formula	space group	system	theory	remark	result
ZnLaGaS4	#174	-	ML-r2SCAN, quasi-harmonic to first order	-	r²SCAN orientation-averaged coefficient of linear thermal expansion at 300 K 8.7 ppm/°C
Cs2Pb2Ge2O7	#164	-	ML-HSE06	-	predicted bandgap 4.41 eV
Y4Pd3Bi8 (113) surface	#115	-	ML-r2SCAN+rVV10	-	surface energy σ 0.91 J/m²
Na6O(PO4)(OH)	P213	-	ML-r2SCAN+U	-	modulus of rigidity (G) 25.5 GPa
P-6m2 WC(10-10) on Fm-3m NaCl(100)	-	-	ML-r2SCAN+rVV10 with HSE06 band edges	this method failed a lab check	electron Schottky barrier 4.37 eV
a-Ti0.65Hf0.24Sn0.11O0.98N0.68	-	-	ML-r2SCAN+rVV10	a learned potential made the glass	E-modulus 152 GPa
Ag2Bi2SnS6	C2/m	at 300 K	ML-r2SCAN	-	lattice thermal conductivity without isotope scattering 0.93 W/mK
largely disordered TiCu–amorphous HfO2 interface	-	-	ML-r2SCAN	a learned potential made the glass; this method failed a lab check	effective work function 3.71 eV
AgZn2InS4	#121	-	ML-r2SCAN+rVV10	-	enthalpy of formation -0.75 eV/atom
BaAgF5	#15	-	ML-r2SCAN	without LO-TO splitting	ω_max(Γ) 533 cm-1
MnPdSb	F-43m	-	ML-r2SCAN	-	bulk modulus K 103 GPa
Zr2TiNi4As4	C2/c	-	ML-HSE06	-	predicted bandgap 0.00 eV
Sr3LaO4 (20-3) surface	#12	-	ML-r2SCAN	-	workfunction 2.94 eV
Hf4MnIr3	#229	-	ML-r2SCAN	-	modulus of rigidity (G) 72 GPa
Mg3Be2SiON4	P3m1	(11-20) surface	ML-r2SCAN	-	ionization potential (IP) 4.28 eV
Eu2Gd3Cu9Ir6	#194	neutral Cu vacancy, Cu-rich conditions	ML-r2SCAN	-	defect formation energy 0.98 eV
La2O2S	#164	-	ML-r2SCAN	-	conduction-band effective mass 0.89 m0
amorphous P2O5-doped TiO2 (7.5 mol% P2O5)	-	-	ML-r2SCAN+rVV10	a learned potential made the glass	E_form -3.16 eV/atom
Al solute in Ru at 700 K	-	-	ML-r2SCAN	-	free energy of solute segregation to grain boundaries -0.36 eV
Ba2AcTa2GaO10	#14	-	ML-r2SCAN	-	r2SCAN high-frequency relative permittivity 4.30
cubic SrS (100) with a cubic AlAs (110) overlayer, fit 2	-	-	ML-r2SCAN+rVV10	this method failed a lab check	work of interfacial separation 0.37 J/m²
Y2Sc8FeNiC6	#85	-	ML-r2SCAN	-	predicted bandgap 0.00 eV
Ba2Ni7Sn12	#174	-	ML-r2SCAN	-	Drude plasma energy ħΩ_p 2.96 eV
Sc9Si5	#164	-	ML-r2SCAN	-	bulk resistivity at room temperature 103 μΩ·cm
KNbO3/LaAl0.25Sc0.75O3, (001) orientation, at the in-plane lattice constant of Ba0.5Sr0.5TiO3	-	-	an ML model of a dielectric-dependent hybrid + SOC	this method failed a lab check	VBM of KNbO3 relative to LaAl0.25Sc0.75O3 -0.01 eV
CaH4C4O6	#20	-	ML-r2SCAN	without LO-TO splitting	ω_max(Γ) 3279 cm-1
a-Se64Sb30Te6	-	-	ML-r2SCAN+D3	a learned potential made the glass	E_form -0.10 eV/atom
single-layer ZrS2 supported on Ag (110)	-	-	ML-r2SCAN+rVV10	-	rigid work of separation 0.92 J/m²
crystalline OsPt on amorphous SiO2	-	-	ML-r2SCAN	a learned potential made the glass	unrelaxed work of adhesion 0.54 J/m²
PbHf0.25Sn0.75O3/KTa0.25Nb0.75O3 on PbHf0.25Sn0.75O3(001)	-	-	an ML model of a dielectric-dependent hybrid + SOC	this method failed a lab check	CBM of KTa0.25Nb0.75O3 relative to PbHf0.25Sn0.75O3 -1.27 eV
Rb2Ra2Zr7SnO19	#2	-	ML-r2SCAN	-	predicted bandgap 4.22 eV
In0.625Al0.125Ga0.25As/Cd0.125Mg0.875S0.4375Se0.5625, (001) orientation, at the in-plane lattice constant of InP	-	-	ML-HSE06 + SOC	this method failed a lab check	VBM of In0.625Al0.125Ga0.25As relative to Cd0.125Mg0.875S0.4375Se0.5625 1.79 eV